Estimated by a model fitted to DFT

formula	method	work of separation [J/m²]
Pm-3m Ti3AlC(100) on P63/mmc NiSb(10-11)	estimated r2SCAN+rVV10	3.34